Machine-learning estimates, not calculations

ML-HSE06 predicts that the Cr interstitial, q = +2 in 3C-SiC has a migration barrier of 3.23 eV.
ML-r2SCAN gives vacancy-assisted Fe on Sc sites (with V_Sc) in the -3 charge state in Sc2O3 (bixbyite) a hopping barrier for long-range diffusion of 2.33 eV.